Task: estimate the ML-r²SCAN+U result for the (100) surface of Y<sub>3</sub>TiO<sub>6</sub> in P-1.
Answer: energy of occupied surface states above the valence band maximum 0.309 eV

Task: estimate the ML-r2SCAN result for CdPa<sub>3</sub>C<sub>8</sub> in R-3m.
Answer: ρ<sub>0λ</sub> product 18.7 ×10⁻¹⁶ Ω m²